Estimated by a model fitted to DFT

{"formula": "cubic TaN(100) deposited on γ-AgI(100)", "xc": "ML-predicted r2SCAN+rVV10", "remark": "this method failed a lab check: work of separation", "separation work [J/m^2]": 0.64}
{"formula": "CuAl2-type Ni2B(112)–Zr(0001) interface", "xc": "ML-predicted r2SCAN+rVV10", "remark": "this method has passed no lab check, and failed one on pairs that react", "ideal work of separation (W_sep) [J/m^2]": 4.84}
{"formula": "Pa-3 ZnSe2(100) on Fm-3m NaF(100)", "xc": "ML-predicted r2SCAN+rVV10", "separation work [J/m^2]": 0.26}
{"formula": "Pnma NiSi(001) on I4/mmm HfH2(101)", "xc": "ML-predicted r2SCAN+rVV10", "separation work [J/m^2]": 2.8}
{"formula": "α-Ga(111) deposited on hexagonal Zr(10-11)", "xc": "ML-predicted r2SCAN+rVV10", "separation work [J/m^2]": 3.16}
{"formula": "tetragonal Cu2WS4(001) deposited on cubic YN(100)", "xc": "ML-predicted r2SCAN+rVV10", "separation work [J/m^2]": 0.51}
{"formula": "tetragonal Zr2Ni(101) deposited on hexagonal Ru(10-10)", "xc": "ML-predicted r2SCAN+rVV10", "separation work [J/m^2]": 4.99}
{"formula": "Pm-3m FeCo(110) on Fm-3m Co2MnSi(110)", "xc": "ML-predicted r2SCAN+rVV10", "separation work [J/m^2]": 5.16}
{"formula": "Cmcm HfTe5(010) on P63/mmc Ti2AlN(10-10)", "xc": "ML-predicted r2SCAN+rVV10", "separation work [J/m^2]": 0.83}
{"formula": "B-terminated aluminium diboride-type HfB2(0001)–CoAl(110) interface", "xc": "ML-predicted r2SCAN+rVV10", "remark": "this method has passed no lab check, and failed one on pairs that react", "ideal work of separation (W_sep) [J/m^2]": 4.53}
{"formula": "hexagonal Ru7B3(0001) deposited on antifluorite Na2O(111)", "xc": "ML-predicted r2SCAN+rVV10", "remark": "this method failed a lab check: work of separation", "separation work [J/m^2]": 1.6}
{"formula": "hexagonal Dy(0001) deposited on cubic NbN(100)", "xc": "ML-predicted r2SCAN+rVV10", "separation work [J/m^2]": 2.9}
{"formula": "cubic C(111) deposited on hexagonal Na3As(10-10)", "xc": "ML-predicted r2SCAN+rVV10", "separation work [J/m^2]": 0.9}
{"formula": "orthorhombic BaPd(010) deposited on orthorhombic SrCaGe(001)", "xc": "ML-predicted r2SCAN+rVV10", "remark": "this method failed a lab check: work of separation", "separation work [J/m^2]": 0.75}
{"formula": "monoclinic Cu2SiS3(010) deposited on 1:2 ordered perovskite Ba3MgNb2O9(11-20)", "xc": "ML-predicted r2SCAN+rVV10", "separation work [J/m^2]": 1.09}
{"formula": "cubic LiCl(100) deposited on tetragonal Cu2CdGeSe4(001)", "xc": "ML-predicted r2SCAN+rVV10", "separation work [J/m^2]": 0.24}
{"formula": "tetragonal ZrS(001) deposited on hexagonal WC(10-10)", "xc": "ML-predicted r2SCAN+rVV10", "separation work [J/m^2]": 2.85}
{"formula": "D8m V5Si3(101) deposited on hexagonal Ti2InN(0001)", "xc": "ML-predicted r2SCAN+rVV10", "separation work [J/m^2]": 4.47}
{"formula": "hexagonal LaZn5(11-21) deposited on cubic BP(110)", "xc": "ML-predicted r2SCAN+rVV10", "remark": "this method failed a lab check: work of separation", "separation work [J/m^2]": 1.97}
{"formula": "cubic RuGe(100) deposited on tetragonal Ca4Sb2O(001)", "xc": "ML-predicted r2SCAN+rVV10", "separation work [J/m^2]": 2.05}
{"formula": "orthorhombic W2C(010) deposited on cubic Ca(111)", "xc": "ML-predicted r2SCAN+rVV10", "separation work [J/m^2]": 3.04}
{"formula": "fluorite-type NiSi2(111) deposited on hexagonal Pt2B(0001)", "xc": "ML-predicted r2SCAN+rVV10", "separation work [J/m^2]": 3.42}
{"formula": "orthorhombic PtSi(100) deposited on orthorhombic Co2Si(001)", "xc": "ML-predicted r2SCAN+rVV10", "separation work [J/m^2]": 3.75}
{"formula": "tetragonal Cs2HgO2(001) deposited on monoclinic BiSe2(10-1)", "xc": "ML-predicted r2SCAN+rVV10", "separation work [J/m^2]": 0.47}